These calculated values have been blurred a little, so none is exact

Mn_Zr–V_Zr pair in rock-salt ZrN was studied in approximate r2SCAN (remark: The lowest form has the vacancy as far from the guest as the definition allows, so they may repel, and be kept together only by the definition), where its migration energy (in all three dimensions) equals 3.97 eV.